{"compound": "Ba2La2GeSe2S", "space_group": "Pmma", "method": "ML-r2SCAN+rVV10", "estimated band gap [eV]": 0.00}
{"compound": "Ca2Co4P4Sr", "space_group": "Pmm2, no. 25", "method": "ML-DFT (r2SCAN)", "shear modulus [GPa]": 57}
{"compound": "Ge3Mg2Te5", "space_group": "Cmc21, no. 36", "method": "ML-DFT (r2SCAN)", "electronic permittivity": 13.8}
{"compound": "C6H13Cl2NO2PtS", "space_group": "P-1, no. 2", "method": "ML-r2SCAN+rVV10", "hole mass [m_e]": 13.3}
{"compound": "BaGa2Rh2(110) surface", "space_group": "Fddd, no. 70", "method": "ML-DFT (r2SCAN)", "surface energy [J/m²]": 1.07}
{"compound": "Co–Zn glass (78 at.% Co and 22 at.% Zn)", "method": "ML-DFT (r2SCAN)", "remark": "a learned potential made the glass; the modulus is about 15% above a fully relaxed glass's", "Young's modulus [GPa]": 135}
{"compound": "tetragonal Ba2SnO4 (001) on top of monoclinic LaNbO4 (010)", "method": "ML-r2SCAN+rVV10 with HSE06 band edges", "valence offset (film less substrate) [eV]": 1.08}
{"compound": "HoNiBi", "space_group": "F-43m", "system": "interstitial Bi", "method": "ML-hybrid DFT (HSE06)", "remark": "further charges may be stable; 4f levels left out", "transition level above valence band (+1/0) [eV]": 0.17}
{"compound": "AlNbOx glass (Al:Nb = 82:18)", "method": "ML-r2SCAN+rVV10", "remark": "a learned potential made the glass", "formation energy [eV/atom]": -3.14}
{"compound": "CoH25C18NO12", "space_group": "C2/c, no. 15", "method": "ML-r2SCAN+rVV10", "hole mass [m_e]": 17.0}
{"compound": "AgAs2", "space_group": "Pnma, no. 62", "system": "neutral silver monovacancy, Ag-rich conditions", "method": "ML-DFT (r2SCAN)", "formation energy [eV]": 0.52}
{"compound": "CoAl", "space_group": "Pm-3m", "system": "(110) surface", "method": "an ML model of the study of adsorption in HSE06+D4 (starting from r2SCAN's structures)", "adsorption energy of Cl by HSE06+D4 [eV]": -1.55}
{"compound": "Be3Cr3BiIO16", "space_group": "P1", "method": "ML-hybrid DFT (HSE06)", "formation energy [eV per atom]": -1.64}
{"compound": "In2ScF9", "space_group": "P321", "method": "ML-DFT (r2SCAN)", "static dielectric constant": 6.04}
{"compound": "Au4Cu6Pd4Ti4Y3", "space_group": "C2/m, no. 12", "method": "ML-DFT (r2SCAN)", "bulk modulus [GPa]": 134}
{"compound": "Y3MoPdRh3", "space_group": "P21", "system": "(001) surface", "method": "ML-RPBE", "adsorption energy of H by RPBE [eV]": -0.62}
{"compound": "MgMnTe2", "space_group": "Pna21", "method": "ML-hybrid DFT (HSE06)", "estimated band gap [eV]": 3.23}
{"compound": "Be4LaS8Zn3", "space_group": "P21/c, no. 14", "system": "substitutional fluorine on the sulfur site", "method": "ML-r2SCAN with HSE06 band edges", "remark": "further charges may be stable", "transition level above valence band (+1/0) [eV]": 1.46}
{"compound": "CuPd4Zn3", "space_group": "I4/mmm, no. 139", "method": "ML-DFT (r2SCAN)", "plasma frequency [eV]": 6.14}
{"compound": "CaHfO3", "space_group": "Pnma", "system": "C on O's site", "method": "ML-r2SCAN with HSE06 band edges", "remark": "further charges may be stable", "transition level above valence band (+1/0) [eV]": 3.16}
{"compound": "Fe (110) deposited on CaF2 (111) (fluorite type)", "method": "ML-r2SCAN+rVV10 with HSE06 band edges", "electron barrier [eV]": 3.43}
{"compound": "Mn2O6Ti(11-2) surface", "space_group": "C2/m, no. 12", "method": "ML-DFT (r2SCAN)", "surface energy [J/m²]": 0.99}
{"compound": "Pm-3m KMgH3(110) on Fm-3m Li2Te(111)", "method": "ML-r2SCAN+rVV10 with HSE06 band edges", "valence offset (film less substrate) [eV]": -1.31}
{"compound": "β-Al1.5In0.25Ga0.25O3/β-Al1.25In0.25Ga0.5O3 heterojunction on β-Al1.25Ga0.75O3(010)", "method": "an ML model of a dielectric-dependent hybrid + spin-orbit coupling", "remark": "this method failed a lab check", "electron barrier from the first layer into the second [eV]": -0.24}